Machine-learning estimates, not calculations

estimated r2SCAN+rVV10 gives I-42d AgAlTe2(110)/I-43d Th3P4(110) a work of separation per unit area of 1.08 J/m2.
estimated r2SCAN+rVV10 gives Fm-3m ThGe(100)/Pm-3m LaMg(100) a work of separation per unit area of 1.74 J/m2.
estimated r2SCAN+rVV10 predicts that Ta2Si(101) with a Co(0001) overlayer (remark: this method has passed no lab check, and failed one on pairs that react) has an interface separation energy of 4.16 J/m2.
estimated r2SCAN+rVV10 predicts that P2_1/m TaS3(10-2)/R-3m SrNiF6(11-20) (remark: this method failed a lab check: work of separation) has a work of separation per unit area of 0.48 J/m2.
estimated r2SCAN+rVV10 gives Fm-3m KBr(110)/Fd-3m Si(100) a work of separation per unit area of 0.48 J/m2.
estimated r2SCAN+rVV10 gives P4/mmm CoPt(100)/Fddd Sc2S3(001) (remark: this method failed a lab check: work of separation) a work of separation per unit area of 1.86 J/m2.
estimated r2SCAN+rVV10 gives P6/mmm VB2(10-12)/Fdd2 Ba3P4(110) (remark: this method failed a lab check: work of separation) a work of separation per unit area of 2.15 J/m2.
estimated r2SCAN+rVV10 gives I4_1md NbAs(001)/P4_2/n Hf3Ge(100) a work of separation per unit area of 4.1 J/m2.
estimated r2SCAN+rVV10 predicts that Pm-3m NdZn(110)/Pnma Ni2Si(100) has a work of separation per unit area of 3.3 J/m2.
estimated r2SCAN+rVV10 gives P-6m2 WN(0001)/Pm-3n V3Sb(110) a work of separation per unit area of 7.03 J/m2.
estimated r2SCAN+rVV10 predicts that P4mm BaTiO3(100)/P2_1/c Ca3WO6(001) has a work of separation per unit area of 2.94 J/m2.
estimated r2SCAN+rVV10 gives AgMg(110) on B-ended Mo2B(001) (CuAl2 structure) (remark: this method has passed no lab check, and failed one on pairs that react) an interface separation energy of 2.67 J/m2.
estimated r2SCAN+rVV10 predicts that F-43m AlP(100)/Pnma TaVO5(100) has a work of separation per unit area of 1.28 J/m2.
estimated r2SCAN+rVV10 predicts that Cc Cu2SiSe3(010)/Cmcm Gd3NbO7(111) has a work of separation per unit area of 1.18 J/m2.
estimated r2SCAN+rVV10 gives Pnma PtGe(001)/Im-3m Cr(110) a work of separation per unit area of 3.23 J/m2.
estimated r2SCAN+rVV10 gives Mo(110) on MgAl2O4(001) (spinel structure) (remark: this method failed a lab check: a work of adhesion's change between two substrates) an interface separation energy of 1.2 J/m2.
estimated r2SCAN+rVV10 gives P-3m1 Cs2PtC2(10-10)/Fm-3m NaBr(110) a work of separation per unit area of 0.26 J/m2.
estimated r2SCAN+rVV10 gives Fd-3m HfW2(111) on P63/mmc Mg(0001) a work of separation per unit area of 3.65 J/m2.
estimated r2SCAN+rVV10 predicts that P6/mmm YCo5(10-10)/I4/mmm MoSi2(101) has a work of separation per unit area of 4.59 J/m2.
estimated r2SCAN+rVV10 predicts that Pnma LaYO3(100) on Pnma LaInO3(001) has a work of separation per unit area of 2.38 J/m2.
estimated r2SCAN+rVV10 predicts that R-3m LaSb5O12(10-14)/F-43m TiCoSb(110) has a work of separation per unit area of 2.43 J/m2.
estimated r2SCAN+rVV10 predicts that P6_3/mmc V2AlC(10-10)/P3_121 Te(10-10) (remark: this method failed a lab check: work of separation) has a work of separation per unit area of 1.42 J/m2.
estimated r2SCAN+rVV10 gives Pm-3n W(100)/Pmc2_1 ScAlN2(010) [wurtzite (10-10)] (remark: this method failed a lab check: work of separation) a work of separation per unit area of 3.53 J/m2.
estimated r2SCAN+rVV10 predicts that Im-3m Na(110)/P-62m SrP(10-10) (remark: this method failed a lab check: work of separation) has a work of separation per unit area of 0.79 J/m2.